Machine-learning estimates, not calculations

lead(111)/thallium(10-11) | ML-estimated r2SCAN+rVV10 | W_sep 0.97 J m⁻²
titanium nitride (100)/iridium(110) | ML-estimated r2SCAN+rVV10 | W_sep 3.08 J m⁻²